Estimated by a model fitted to DFT

formula & system & method & pair binding energy (energy cost of separating the pair) for F$_\text{i}^{×}$ + Mn$_\text{i}^{•••}$ ⇌ (F$_\text{i}$-Mn$_\text{i}$)$^{•••}$ [eV] \\
\hline
zircon-type ZrSiO$_{4}$ & interstitial Mn atom complexed with an interstitial F atom (Mn$_\text{i}$–F$_\text{i}$) & ML-estimated hybrid DFT (HSE06) & 1.47 \\